ML-DFT-r2SCAN predicts that orthorhombic Ni5Mg6 [Immm, orthorhombic] has a plasma frequency of 4.3 eV.

ML-r2SCAN+rVV10 with HSE06 band edges predicts that P63/mmc WS2(0001) on R-3c InF3(01-12) has a valence offset (film less substrate) of 5.4 eV.

ML-DFT-r2SCAN predicts that rhombohedral Y2Ni3B2Pt2O3 [R-3, rhombohedral] has a phonon-limited resistivity at 300 K of 50 μΩ cm.

ML-DFT-r2SCAN predicts that Y3RuIn3Sn2 [P-62m] has a shear modulus of 47 GPa.